Estimates for ideal, clean interfaces

At the estimated r2SCAN+rVV10 level, VN(100) (Fm3̄m)/BaNb₄O₆(001) (P4/mmm) shows a work of separation of 2.32 J/m².